formula, symmetry, functional, E_ads of OH (BEEF-vdW) [eV]
Zr2Cu2In(210) surface, P4_2/mnm, "ML-BEEF-vdW, on RPBE's structures", -1.92